Rough figures, taken from calculations and perturbed at random

Calculations on Ag(i), q = +1 in hafnon, HfSiO4 with approximate r2SCAN yield a diffusion barrier (along [0 0 1]) of 0.57 eV.